{"formula": "(10-1)-oriented AgBiSeO₂F₆ surface", "sg": "No. 14", "case": "from the bulk band edges", "xc": "ML-r2SCAN meta-GGA", "ionization potential [eV]": 7.05}
{"formula": "potassium gold indium sulfide (KAuIn₂S₄)", "sg": "No. 164", "case": "(10-10)-oriented surface, from the bulk band edges", "xc": "ML-HSE06 hybrid DFT", "ionization potential [eV]": 5.72}